Rough figures, taken from calculations and perturbed at random

1. theta-Al2O3, interstitial hydrogen atom next to a vacant oxygen site: approximate DFT-HSE06 (remark: the atom fills the vacancy) binding energy (positive if they attract) (v_O(0) + H_i(+1) → v_O–H_i(+1)) 2.29 eV